| formula | symmetry | method | Poisson ratio |
|---|---|---|---|
| ordered Ba1.5Sr1.5P4Rh | C2/m | ML-DFT-r2SCAN | 0.269 |
| Sc4HfW5 | P4/mmm | ML-DFT-r2SCAN | 0.325 |
| BaSi14Sn2Pt | R3m | ML-DFT-r2SCAN | 0.241 |
| Sr2MnPtO6 | R3m | ML-r2SCAN+U | 0.322 |
| CrSnGeO6 | P4_2nm | ML-r2SCAN+U | 0.304 |
| V3Mn8Ga | Amm2 | ML-DFT-r2SCAN | 0.163 |
| MoNi6Ga | P4/mmm | ML-DFT-r2SCAN | 0.313 |
| TiFe2SiC | Cmcm | ML-DFT-r2SCAN | 0.300 |
| SnTe5O12 | C2 | ML-r2SCAN+U | 0.224 |
| BaCuNiAs2 | I-4m2 | ML-DFT-r2SCAN | 0.293 |
| Li3MnAg3Te4 | Fdd2 | ML-r2SCAN+rVV10 | 0.352 |
| HfNi5Al4 | F-43m | ML-DFT-r2SCAN | 0.321 |